Q: What does ML-r2SCAN+U give for monoclinic Co$_{2}$O$_{7}$Ta$_{2}$ (C2/m, #12)?
A: The hole effective mass m$_{h}$* is 7.8 m₀.

Q: What does ML-r2SCAN meta-GGA give for triclinic Mn$_{2}$O$_{9}$PuSr$_{3}$ (P1, #1)?
A: The hole effective mass m$_{h}$* is 1.79 m₀.

Q: What does ML-r2SCAN+U give for Na2VO(B2O7) (P4bm)?
A: The hole effective mass m$_{h}$* is 13.8 m₀.

Task: estimate the ML-r2SCAN meta-GGA result for orthorhombic B$_{2}$Fe$_{8}$S$_{14}$Tl$_{7}$ (Fddd, #70).
Answer: hole effective mass m$_{h}$* 7.3 m₀

Task: estimate the ML-r2SCAN+rVV10 result for orthorhombic BrCl$_{2}$Na$_{3}$ (Immm, #71).
Answer: hole effective mass m$_{h}$* 2.16 m₀

Q: What does ML-r2SCAN meta-GGA give for rhombohedral Al$_{3}$CoS$_{6}$ (R3, #146)?
A: The hole effective mass m$_{h}$* is 1.42 m₀.

Q: What does ML-r2SCAN+rVV10 give for triclinic Br$_{6}$Cu$_{2}$Se (P1, #1)?
A: The hole effective mass m$_{h}$* is 4.1 m₀.

Task: estimate the ML-r2SCAN+rVV10 result for monoclinic H$_{4}$O$_{4}$P$_{8}$Sn (C2, #5).
Answer: hole effective mass m$_{h}$* 1.28 m₀

Task: estimate the ML-r2SCAN meta-GGA result for tetragonal CdCl$_{2}$Cu$_{2}$O$_{4}$Sr$_{2}$ (I4/mmm, #139).
Answer: hole effective mass m$_{h}$* 0.56 m₀

Task: estimate the ML-r2SCAN+rVV10 result for Bi2Pb3Se5Cl5 (C2/m).
Answer: hole effective mass m$_{h}$* 1.76 m₀

Task: estimate the ML-r2SCAN meta-GGA result for rhombohedral Lu$_{4}$O$_{9}$Zn$_{3}$ (R32, #155).
Answer: hole effective mass m$_{h}$* 2.58 m₀

Task: estimate the ML-r2SCAN+rVV10 result for monoclinic Ag$_{2}$CdSeSiTe$_{3}$ (Cm, #8).
Answer: hole effective mass m$_{h}$* 0.53 m₀

Q: What does ML-r2SCAN meta-GGA give for Cs2SrF4 (I4/mmm)?
A: The hole effective mass m$_{h}$* is 5.4 m₀.

Task: estimate the ML-r2SCAN meta-GGA result for monoclinic CaZn$_{2}$(OBr)$_{6}$·2H$_{2}$O (P2$_{1}$/c, #14).
Answer: hole effective mass m$_{h}$* 6.8 m₀

Q: What does ML-r2SCAN+U give for monoclinic CaMo$_{4}$O$_{12}$Zn$_{3}$ (Cm, #8)?
A: The hole effective mass m$_{h}$* is 5.1 m₀.

Q: What does ML-r2SCAN+U give for monoclinic CoO$_{12}$P$_{4}$ (P2$_{1}$, #4)?
A: The hole effective mass m$_{h}$* is 9.7 m₀.

Q: What does ML-r2SCAN meta-GGA give for trigonal AlCaF$_{6}$Na (P$\bar{3}$1c, #163)?
A: The hole effective mass m$_{h}$* is 25.0 m₀.

Q: What does ML-r2SCAN meta-GGA give for hexagonal DyO$_{2}$SY (P6$_{3}$mc, #186)?
A: The hole effective mass m$_{h}$* is 1.16 m₀.

Task: estimate the ML-r2SCAN meta-GGA result for monoclinic EuO$_{7}$Ti$_{2}$Y (C2, #5).
Answer: hole effective mass m$_{h}$* 6.2 m₀

Q: What does ML-r2SCAN+rVV10, averaged at 300 K give for orthorhombic Cs$_{2}$Fe$_{8}$MoS$_{2}$Te$_{8}$ (Imm2, #44)?
A: The ⟨m$_{h}$*⟩ is 3.3 m₀.

Q: What does ML-r2SCAN+U give for monoclinic Zn$_{6}$(PO$_{4}$)$_{4}$·H$_{2}$O (Cc, #9)?
A: The hole effective mass m$_{h}$* is 6.9 m₀.

Task: estimate the ML-HSE06 with spin-orbit coupling where it matters, averaged at 300 K, over all directions result for tetragonal AgIn$_{3}$P$_{2}$Se$_{2}$ (P4$_{2}$mc, #105).
Answer: average effective mass of holes with the HSE06 hybrid functional 0.55 m₀

Q: What does ML-r2SCAN+rVV10 give for RbNaBe2Cl6 (P63/mmc)?
A: The hole effective mass m$_{h}$* is 4.0 m₀.

Q: What does ML-r2SCAN meta-GGA give for rhombohedral Al$_{4}$Ge$_{8}$O$_{46}$S$_{9}$ (R$\bar{3}$, #148)?
A: The hole effective mass m$_{h}$* is 8.5 m₀.